Estimates from a network trained on simulations for materials that may not exist.

CaMoO4(112) contacted by Ca(111)
functional: ML-r2SCAN+rVV10 with HSE06 band edges
remark: this method failed a lab check
Φ_Bn: 0.33 eV

LaRb3F6 (P2_1/c, monoclinic)
functional: ML-r2SCANh
formation energy per atom: -3.54 eV/atom

C6H5O4N3 (P2_1/c, monoclinic)
functional: ML-r2SCAN meta-GGA
optical dielectric constant calculated with r2SCAN: 3.12

copper indium sulfide (P-4m2, tetragonal), point defect Zr_In
functional: ML-r2SCAN with HSE06 band edges
remark: further charges may be stable
ε(+1/0) − E_v: 1.12 eV

YTaO4(001) on rhombohedral Al2O3(01-12)
functional: ML-r2SCAN+rVV10 with HSE06 band edges
barrier height for holes going from the film to the substrate: 0.03 eV

ScRu on AlGaN2(10-10)
functional: ML-r2SCAN meta-GGA
γ_int: 0.20 J m⁻²

Ba4CdS10 (P-1, triclinic)
functional: ML-r2SCAN, quasi-harmonic to first order
r2SCAN-calculated average linear thermal expansivity at T = 300 K: 17.1 ppm/K

Mg2GeAs2 (P2_1/c, monoclinic)
functional: ML-r2SCAN meta-GGA
optical dielectric constant calculated with r2SCAN: 12.9

Fe4Sc2CsTe10 (P-1, triclinic)
functional: ML-r2SCAN meta-GGA
formation energy per atom: -0.59 eV/atom

Ba2P2Se6 (P21/c), (100) surface, from the bulk band edges
functional: ML-r2SCAN+rVV10
IP: 5.46 eV

amorphous Cu97Si3 oxide
functional: ML-r2SCAN meta-GGA
remark: a learned potential made the glass
low-frequency dielectric constant: 13.2

Be2CdSe3 (Fdd2, orthorhombic), point defect Ni_Be
functional: ML-r2SCAN with HSE06 band edges
remark: further charges may be stable
acceptor ionization energy (0/−1): 2.00 eV

(010) TiZr15Si16 surface (Cm, monoclinic)
functional: ML-r2SCAN meta-GGA
vacuum work function: 3.91 eV

LaNaGe2O6 (P1, triclinic)
functional: ML-r2SCAN+rVV10
formation energy per atom: -2.43 eV/atom

bilayer AgF(H2O)2
functional: ML-r2SCAN+rVV10
remark: this method failed a lab check
reversible work of separation per unit interface area: 0.586 J m⁻²

SrGeO3–Pb0.5Sr0.5HfO3 heterointerface on Sr0.5Pb0.5TiO3(001)
functional: an ML model of a dielectric-dependent hybrid + SOC
remark: this method failed a lab check
barrier height for electrons going from the first layer to the second layer: 2.51 eV

Tl(0001) in contact with antifluorite-type Li2O(111)
functional: ML-r2SCAN+rVV10
remark: this method failed a lab check
interfacial cleavage energy: 0.38 J m⁻²

Ta3Sb2Mo3 (Pm-3n, cubic)
functional: ML-r2SCAN meta-GGA
mean linear CTE at 300 K: 6.6 ppm/K

C18H22N4O6 (P-1, triclinic)
functional: ML-r2SCAN+rVV10
estimated E_g: 2.75 eV

Tl2In3Ga3Te8 (P-4m2)
functional: ML-r2SCAN meta-GGA
incompressibility: 26.7 GPa

Cs2SnCl6(100) with a MoC(10-10) overlayer
functional: ML-r2SCAN+rVV10
remark: this method failed a lab check
work of separation (WoS): 0.14 J m⁻²

SnCa2GeP4 (I-4, tetragonal), point defect In_Sn
functional: ML-HSE06 hybrid DFT
remark: further charges may be stable
acceptor ionization energy (0/−1): 0.16 eV

RuAc2LiO6 (C2/m, monoclinic), point defect Li_i, optimal growth conditions for forming the defect
functional: ML-r2SCAN with HSE06 band edges
remark: further charges may be stable
formation energy with the Fermi level at midgap: 0.54 eV

BiB2Te4As (R-3m, rhombohedral)
functional: ML-r2SCAN+rVV10, quasi-harmonic to first order
r2SCAN-calculated average linear thermal expansivity at T = 300 K: 14.0 ppm/K